Output of a DFT surrogate:

compound  symmetry  case  theory  remark  result
ordered MgSe0.5S0.5  Cm  (010) face  ML-RPBE  -  adsorption energy of OH calculated with the RPBE functional 0.87 eV
amorphous 83SiO2·12.3Y2O3·4.7Al2O3  -  -  ML-r2SCAN  a learned potential made the glass  predicted Eg including tail states 4.76 eV
SbP7H8S16  I422  -  ML-DD-r2SCANH with spin-orbit coupling  -  predicted energy band gap 3.60 eV
K3ZnH5 (potassium zinc hydride)  R32  -  ML-r2SCAN  -  electronic part of the relative permittivity (εel) 2.71
amorphous 43.1CaO·19.8Bi2O3·21.6HfO2·15.6TiO2  -  -  ML-r2SCAN+rVV10  a learned potential made the glass  energy of formation ΔEf -2.74 eV per atom
monolayer WSi2N4 on VTe2  -  -  ML-r2SCAN+rVV10 with HSE06 band edges  this method failed a lab check  n-type Schottky barrier height 1.78 eV
amorphous Sb17Te26Se29S28  -  -  ML-r2SCAN+D3  a learned potential made the glass  predicted band gap excluding tail states 1.08 eV
amorphous 26.6Ta2O5·38ZnO·35.4ZrO2  -  -  ML-r2SCAN+rVV10  a learned potential made the glass  Young modulus 106 GPa
Pb3(BO3)2  P212121  -  ML-r2SCAN  -  predicted energy band gap 3.34 eV
PbTe(100)/SrBiO3(010) heterointerface  -  -  ML-r2SCAN+rVV10 with HSE06 band edges  -  valence-band edge of the film above that of the substrate 0.71 eV
Pnma Ni2Si(001) on Fd-3m C(110)  -  -  ML-r2SCAN+rVV10 with HSE06 band edges  this method failed a lab check  n-type Schottky barrier height 4.34 eV
RbNaS  Pnma  Na and Rb on each other's sites, charge: 0  ML-r2SCAN+rVV10  -  energy required to interchange two atoms on nearby lattice sites 0.86 eV